Machine-learning estimates, not calculations

{"compound": "wurtzite GaN", "space_group": "P63mc", "system": "Ga on N's site next to La on Ga's site", "method": "ML-DFT-HSE06", "binding energy (positive if they attract) (Ga_N(-1) + La_Ga(0) → Ga_N–La_Ga(-1)) [eV]": 0.26}
{"compound": "cubic boron arsenide", "system": "substitutional N on the As site adjacent to an As self-interstitial", "method": "estimated DFT-HSE06", "binding energy (positive if they attract) (N_As(0) + As_i(0) → N_As–As_i(0)) [eV]": 1.66}
{"compound": "zinc-blende InP", "space_group": "F-43m", "system": "interstitial Be next to interstitial H", "method": "estimated DFT-HSE06", "binding energy (positive if they attract) (Be_i(+2) + H_i(+1) → Be_i–H_i(+3)) [eV]": -0.54}
{"compound": "low quartz (silica)", "system": "interstitial Cu atom adjacent to an interstitial Fe atom", "method": "ML-estimated DFT-HSE06", "binding energy (positive if they attract) (Fermi level at the conduction band's bottom) [eV]": 0.7}
{"compound": "4H-silicon carbide", "system": "substitutional Ag on the Si site adjacent to substitutional Bi on the Si site", "method": "ML-DFT-HSE06", "binding energy (positive if they attract) (Ag_Si(0) + Bi_Si(+1) → Ag_Si–Bi_Si(+1)) [eV]": 0.08}
{"compound": "m-zirconium dioxide", "system": "substitutional As on the Zr site adjacent to substitutional Zn on the Zr site", "method": "estimated DFT-HSE06", "remark": "shallow levels aren't counted", "transition level below conduction band (-1/-3) [eV]": 1.69}
{"compound": "α-aluminum oxide", "system": "substitutional Nb on the Al site adjacent to substitutional Zr on the Al site", "method": "ML-DFT-HSE06", "binding energy (positive if they attract) (Nb_Al(0) + Zr_Al(0) → Nb_Al–Zr_Al(0)) [eV]": 1.24}
{"compound": "aluminum nitride (AlN)", "system": "substitutional Li on the Al site adjacent to substitutional Sb on the Al site", "method": "ML-predicted DFT-HSE06", "binding energy (positive if they attract) (between neutral defects) [eV]": 6.58}